hexagonal K3P (0001)/tetragonal LaOF (001) heterostructure
functional: ML-r2SCAN+rVV10 with HSE06 band edges
Ev(K3P) - Ev(LaOF): 3.99 eV

Zn8Ga15ZrO32 (R-3m)
functional: ML-DFT (r2SCAN)
room-temperature resistivity: 30.6 μΩ·cm

HfSnS4 (Pmc21), (0 1 0) surface plane
functional: ML-DFT (r2SCAN)
ionization energy: 6.67 eV

crystalline TaIrC2 on a ZrO2 substrate
functional: ML-DFT (r2SCAN)
remark: a learned potential made the glass; this method failed a lab check
effective workfunction Φ_eff: 4.17 eV

Mn8SbAs2 (C2/m)
functional: ML-DFT (r2SCAN)
estimated band gap: 0.00 eV

Sr6Ca4Ce5O20 (P-3m1)
functional: ML-DFT (r2SCAN)
estimated band gap: 2.39 eV

monolayer GeSe on an In (001) electrode
functional: ML-r2SCAN+rVV10 with HSE06 band edges
remark: this method failed a lab check
n-type barrier height: 0.75 eV

ordered ZnS0.5Se0.5 (P-4m2), selenium antisite on the zinc site, Δμ at the growth limit of lowest defect ΔHf
functional: ML-r2SCAN+rVV10 with HSE06 band edges
remark: further charges may be stable
defect formation energy E^f for a mid-gap Fermi level: 1.98 eV